Output of a DFT surrogate for known or invented materials (not first-principles results).

TiCr<sub>3</sub>P<sub>2</sub>Se<sub>4</sub> [C2/m] / ML-r2SCAN+rVV10 / bulk elastic modulus: 72 GPa
amorphous Si59C17P14Li10 oxide / ML-r2SCAN with HSE06's shift (remark: a learned potential made the glass; this method failed a lab check) / estimated Tauc gap: 7.17 eV
C2/c Nb<sub>2</sub>O<sub>5</sub>(100) deposited on F-43m BeTe(110) / ML-r2SCAN+rVV10 with HSE06 band edges / VBO (Nb<sub>2</sub>O<sub>5</sub> − BeTe): -3.65 eV
Ta<sub>6</sub>Mn<sub>5</sub>Ir [Immm] / ML-DFT (r2SCAN) / formation energy: -0.20 eV/atom
CaMg<sub>2</sub>Pd<sub>4</sub>Rh<sub>2</sub>N<sub>6</sub> [I4/mmm], (001) facet / ML-DFT (r2SCAN) / γ<sub>surf</sub>: 1.02 J m⁻²
SiN:H glass (48 at.% Si, 43 at.% N and 9 at.% H, 2.243 g/cc) / ML-DFT (r2SCAN) (remark: a learned potential made the glass) / ε(0): 8.3
amorphous Si79Y21 oxynitride with 18% N / ML-r2SCAN+rVV10 (remark: a learned potential made the glass) / material density: 3.11 g/cm^3
a-La<sub>0.8</sub>Nd<sub>0.2</sub>O<sub>0.91</sub>N<sub>0.39</sub> deposited on GaN / ML-r2SCAN with hybrid band edges (remark: a learned potential made the glass; this method failed a lab check; 4f levels left out) / conduction band offset (La<sub>0.8</sub>Nd<sub>0.2</sub>O<sub>0.91</sub>N<sub>0.39</sub> relative to GaN): 0.50 eV
non-crystalline tungsten-germanium-boron (68 at.% W, 11 at.% Ge and 21 at.% B) / ML-DFT (r2SCAN) (remark: a learned potential made the glass) / material density: 15.99 g/cm^3
SiBN:H glass (37 at.% Si, 11 at.% B, 17 at.% N and 35 at.% H, 2.102 g/cc) / ML-DFT (r2SCAN) (remark: a learned potential made the glass) / ε(0): 9.4
MgSe/In<sub>0.1875</sub>Ga<sub>0.8125</sub>As<sub>0.4375</sub>P<sub>0.5625</sub>, strained to In<sub>0.625</sub>Al<sub>0.375</sub>As (001) / ML-HSE06 + SOC (remark: this method failed a lab check) / CBO (In<sub>0.1875</sub>Ga<sub>0.8125</sub>As<sub>0.4375</sub>P<sub>0.5625</sub> − MgSe): -0.69 eV
AlV12Sn2Ge4C2 [R-3], (3-2-12) surface / ML-DFT (r2SCAN) / E<sub>ads</sub> of OH (r2SCAN): -1.93 eV
Ga<sub>2</sub>Al<sub>2</sub>Sb<sub>3</sub>As [C2], v<sub>As</sub> defect, Δμ at the growth limit of lowest defect ΔH<sub>f</sub> / ML-r2SCAN with HSE06 band edges (remark: further charges may be stable) / defect formation energy with E<sub>F</sub> halfway between the VBM and CBM: 2.57 eV
HfNi<sub>2</sub>Si<sub>2</sub> on AlN(0001) / ML-r2SCAN with HSE06 band edges (remark: this method failed a lab check) / Schottky barrier to the conduction band: 2.41 eV
Li<sub>3</sub>LaN<sub>2</sub> [Ia-3], (110) facet / ML-DFT (r2SCAN) / ionization energy: 2.50 eV
Cs<sub>4</sub>PbF<sub>6</sub> [R-3c] / ML-DFT (r2SCAN) / high-frequency dielectric constant ε<sub>∞</sub> (r2SCAN): 2.43
BaGeO<sub>3</sub> (barium germanate) [P2<sub>1</sub>2<sub>1</sub>2<sub>1</sub>], Al<sub>Ge</sub> defect / ML-DD-RSH-CAM (remark: further charges may be stable) / acceptor ionization energy (1-/0): 3.20 eV
K<sub>2</sub>CdSiSe<sub>7</sub> [Cm] / ML-r2SCAN+rVV10 / modulus of elasticity in shear: 9.2 GPa
Ti<sub>8</sub>Nb<sub>3</sub>TaO<sub>26</sub> [P2/c] / ML-DFT (r2SCAN) / modulus of elasticity in shear: 82 GPa
FrFe(TeO4)2 [C2/m] / ML-DFT (r2SCAN) / valence-band hole effective mass: 5.2 mₑ
interface between Zr<sub>3</sub>Rh and a-Al<sub>2</sub>O<sub>3</sub>, with 7 O/nm² at the interface / ML-DFT (r2SCAN) (remark: a learned potential made the glass) / unrelaxed work of adhesion: 2.89 J m⁻²
SrB4S7 [Pmn21], B on S's site, in the growth that favours it most / ML-r2SCAN with HSE06 band edges (remark: further charges may be stable) / defect formation energy with E<sub>F</sub> halfway between the VBM and CBM: 2.63 eV
1L-GeS on a VTe<sub>2</sub> electrode / ML-r2SCAN+rVV10 with HSE06 band edges (remark: this method failed a lab check) / Schottky barrier to the conduction band: 1.67 eV
CaInSnO<sub>4</sub> [P4<sub>1</sub>] / ML-r2SCAN+U / formation energy: -2.19 eV/atom
Hf4TiN5 [I4/m], (121) surface / ML-RPBE / E<sub>ads</sub>(O) from RPBE: -1.32 eV
Sc<sub>8</sub>AlC<sub>4</sub> [P-6m2] / ML-DFT (r2SCAN) / modulus of elasticity in shear: 54 GPa
P63/mmc PtSn(10-10) on C2/c Y2GeO5(10-1) / ML-r2SCAN+rVV10 with HSE06 band edges (remark: this method failed a lab check) / Schottky barrier to the conduction band: 1.87 eV
monolayer WSi2N4 on Td-WTe2 / ML-r2SCAN+rVV10 / rigid work of separation: 0.27 J m⁻²
Pa<sub>2</sub>CuAu<sub>3</sub> [Fmmm], (011) facet / ML-DFT (r2SCAN) / work function Φ: 3.77 eV
Cr<sub>3</sub>Si on CdSe(0001) / ML-DFT (r2SCAN) / interfacial energy σ: 1.68 J m⁻²
Mg<sub>2</sub>Ta<sub>3</sub>Be<sub>12</sub>N<sub>10</sub> [P-3m1] / ML-DFT (PBEsol) / formation energy: -1.09 eV/atom
RuO<sub>2</sub> on CdZnTe<sub>2</sub>(001) / ML-DFT (r2SCAN) / interfacial energy σ: -0.27 J m⁻²